Estimates, from a fitted model

Each compound, then its ML-estimated lattice constant a [Å]
P42/nmc Zn0.2Cd3.8OF6 | 7.22
tetragonal Ga1 Nd1 O1 (No. 109) | 4.324
cubic NaFe4As2.4Sb9.6 (No. 204) | 9.69
rhombohedral Ag2 Bi1 Br5 (No. 166) | 6.92
trigonal Ti0.4Hf0.6Se2 (No. 164) | 3.672
cubic Nb3.1Ge0.9 (No. 223) | 5.166
hexagonal Ir3 Mg5 O12 (No. 189) | 7.86
Fm-3m Ni2CrSn | 5.959